{"compound": "Gd₁₅Bi₁₆InO₄₈", "space_group": "#146", "method": "ML-DFT (r2SCAN)", "elastic shear modulus [GPa]": 33.6}
{"compound": "monolayer GeSe on Ti(0001)", "method": "ML-r2SCAN+rVV10 with HSE06 band edges", "remark": "this method failed a lab check", "n-type SBH [eV]": 1.15}
{"compound": "Ca5Nb4O15", "space_group": "I-42d", "method": "ML-DFT (r2SCAN)", "average linear thermal expansion coefficient at 300 K [10⁻⁶/K]": 11.2}
{"compound": "La6ZnIn2CuAs9", "space_group": "Pm-3m", "method": "ML-DFT (r2SCAN)", "formation energy from the elements [eV atom⁻¹]": -1.11}
{"compound": "TiWO₅", "space_group": "#4", "method": "ML-DFT (r2SCAN)", "r2SCAN electronic dielectric constant": 5.59}
{"compound": "Ir₃PO₆", "space_group": "#148", "method": "ML-r2SCAN+U", "electron band mass [m_0]": 1.70}
{"compound": "TiSi₂(001) (Cmcm)/MgTiO₃(011̄2) (R3̄) interface, fit 2", "method": "ML-r2SCAN+rVV10", "remark": "this method failed a lab check", "work of separation [J m⁻²]": 1.28}
{"compound": "Mg₂ZnSe₂S", "space_group": "#36", "system": "Ce replacing Zn", "method": "ML-r2SCAN with HSE06 band edges", "remark": "further charges may be stable", "trap level Et − Ev (0/-) [eV]": 3.70}
{"compound": "FeP₂(001) (Pnnm) on a Sb₂Te₃(0001) (R3̄m) substrate", "method": "ML-r2SCAN+rVV10 with HSE06 band edges", "Ev(film) - Ev(substrate) [eV]": -0.56}
{"compound": "Rh(001)/Ta₂C(011̄2) (anti-CdI2 type) interface", "method": "ML-r2SCAN+rVV10", "remark": "this method failed a lab check", "work of separation [J m⁻²]": 5.06}
{"compound": "Pb(AsH₃)Cl", "space_group": "#4", "method": "ML-hybrid DFT (HSE06)", "estimated E_gap [eV]": 2.47}
{"compound": "TaPbCo2Sb2", "space_group": "P-4m2", "method": "ML-DFT (r2SCAN)", "formation energy from the elements [eV atom⁻¹]": -0.06}
{"compound": "VNiB", "space_group": "#62", "system": "neutral vacant B site, B-rich", "method": "ML-DFT (r2SCAN)", "energy of formation [eV]": 2.91}
{"compound": "MoO₂(101) (P4₂/mnm)/MgI₂(0001) (P3̄m1) interface", "method": "ML-r2SCAN+rVV10 with HSE06 band edges", "remark": "this method failed a lab check", "n-type SBH [eV]": 0.79}
{"compound": "NaLaSn₂(P₂S₆)₂", "space_group": "#91", "system": "Sn diffusing interstitially, ion charge: 1, path: the easiest", "method": "ML-r2SCAN on a learned potential's paths", "E_mig [eV]": 0.57}
{"compound": "Si₁₂H₁₄AgF₆N₆P", "space_group": "#15", "method": "ML-r2SCAN+rVV10", "effective hole mass [m_0]": 3.4}
{"compound": "PrSF", "space_group": "#129", "system": "(1 1 2) face, from the bulk band edges", "method": "ML-DFT (r2SCAN)", "remark": "4f levels left out", "ionization energy [eV]": 5.35}
{"compound": "InGaO₃(112̄0) (P6₃/mmc)/SnS₂(0001) (P3̄m1) interface", "method": "ML-r2SCAN+rVV10", "remark": "this method failed a lab check", "work of separation [J m⁻²]": 0.41}
{"compound": "melt-quenched amorphous In₃₂Te₅₇S₁₁ (at.%)", "method": "ML-r2SCAN with HSE06's shift", "remark": "a learned potential made the glass; this method failed a lab check", "estimated band gap energy by the Tauc method [eV]": 0.89}
{"compound": "ZrIr₂Zn", "space_group": "#12", "method": "ML-DFT (r2SCAN)", "estimated E_gap [eV]": 0.00}
{"compound": "AlZn₃Ga₆Ge₃As₁₃", "space_group": "#160", "system": "(112̄0) face", "method": "ML-DFT (r2SCAN)", "ionization energy [eV]": 5.13}
{"compound": "Sn₂In₂Si₂O₉", "space_group": "#33", "method": "ML-DFT (r2SCAN)", "effective hole mass [m_0]": 3.5}
{"compound": "Pt(111) on LaAlO3(11−20) (rhombohedral perovskite structure)", "method": "ML-r2SCAN+rVV10 with HSE06 band edges", "n-type SBH [eV]": 2.35}
{"compound": "Mg3Ta4FeRhAu15", "space_group": "P4/mcc", "method": "ML-DFT (r2SCAN)", "elastic shear modulus [GPa]": 42.5}